Surrogate-model predictions

crystal	theory	remark	interfacial work of separation [J/m²]
R-3m BaGeF₆(11-20) with a Pbam Y₄C₅(010) overlayer	ML-r2SCAN+rVV10	this method failed a lab check: work of separation	0.91
P2₁/m Pt₆Si₅(001) with a P6₃/mmc Ti₂InN(0001) overlayer	ML-r2SCAN+rVV10	-	4.78
Mo(110) coating on TiB(101)	ML-r2SCAN+rVV10	this method has passed no lab check, and failed one on pairs that react	4.3
P2₁/m ZrTe₃(10-1) with a Fd-3m NdMg₂(111) overlayer	ML-r2SCAN+rVV10	-	2.04